According to ML-r2SCAN meta-GGA, Ca2Zn4AlGe3 (P-4m2) has a ρ × λ (best axis) of 17.7 ×10⁻¹⁶ Ω m².

At the ML-r2SCAN meta-GGA level, YPd (Cmcm) shows a ρ × λ (best axis) of 9.3 ×10⁻¹⁶ Ω m².

At the ML-r2SCAN meta-GGA level, hafnium tin carbide (Hf5Sn2C3) (R-3m, #166) shows a ρ × λ (best axis) of 14.5 ×10⁻¹⁶ Ω m².

At the ML-r2SCAN meta-GGA level, Zr2HfSi6 (C222) shows a ρ × λ (best axis) of 13.5 ×10⁻¹⁶ Ω m².

At the ML-r2SCAN+rVV10 level, tantalum zinc antimonide (TaZn3Sb3) (P63/m, #176) shows a ρ × λ (best axis) of 28.2 ×10⁻¹⁶ Ω m².

According to ML-r2SCAN meta-GGA, the Ba-Ca-Al-Zn compound Ba9Ca3Al2Zn6 (P4/nmm, #129) has a ρ × λ (best axis) of 30.1 ×10⁻¹⁶ Ω m².

According to ML-r2SCAN meta-GGA, tantalum niobium aluminum silicide (Ta5Nb4Al3Si4) (Pmmm, #47) has a ρ × λ (best axis) of 21.0 ×10⁻¹⁶ Ω m².

At the ML-r2SCAN meta-GGA level, Hf3GaRh2 (P4/mmm) shows a ρ × λ (best axis) of 9.7 ×10⁻¹⁶ Ω m².

According to ML-r2SCAN+rVV10, nickel tin arsenide (Ni5SnAs2) (Immm, #71) has a ρ × λ (best axis) of 9.4 ×10⁻¹⁶ Ω m².

According to ML-r2SCAN+rVV10, sodium barium oxide (NaBa3O) (P63/mmc, #194) has a ρ × λ (best axis) of 34.8 ×10⁻¹⁶ Ω m².

At the ML-r2SCAN meta-GGA level, the La-Al-Cu-Ru compound La7Al14Cu9Ru (P63/mmc, #194) shows a ρ × λ (best axis) of 23.8 ×10⁻¹⁶ Ω m².

At the ML-r2SCAN meta-GGA level, Nb4Sn2C (Pbam) shows a ρ × λ (best axis) of 14.6 ×10⁻¹⁶ Ω m².

According to ML-r2SCAN+rVV10, europium bismuth sulfide (Eu3Bi4S9) (Pnma, #62) has a ρ × λ (best axis) of 114 ×10⁻¹⁶ Ω m².

At the ML-r2SCAN meta-GGA level, lanthanum magnesium rhodium phosphide (La2MgRh4P3) (P-4m2, #115) shows a ρ × λ (best axis) of 19.3 ×10⁻¹⁶ Ω m².

At the ML-r2SCAN meta-GGA level, the Cr-Zr-Mo compound Cr2ZrMo3 (Cmmm, #65) shows a ρ × λ (best axis) of 8.6 ×10⁻¹⁶ Ω m².

At the ML-r2SCAN+rVV10 level, La2AgSe (P4mm) shows a ρ × λ (best axis) of 18.0 ×10⁻¹⁶ Ω m².